Estimated by a model fitted to DFT

According to estimated HSE06, a complex of Li at a Hf site and a Co atom at an interstitial site in monoclinic HfO2 [P21/c] has a fixed-charge binding energy for Li_Hf(-3) + Co_i(0) → Li_Hf–Co_i(-3) of 1.02 eV.
At the ML-estimated HSE06 level, Sc in place of one Si atom beside a B_C substitution in 3C-SiC (remark: shallow levels aren't counted) shows a +3/+1 thermodynamic level (from VBM) of 0.07 eV.
At the ML-HSE06 level, a complex of Mn on the Al site and a Cu atom at an interstitial site in alpha-Al2O3 shows a defect-pair binding energy for Mn_Al(+2) + Cu_i(+2) → Mn_Al–Cu_i(+4) of -1.18 eV.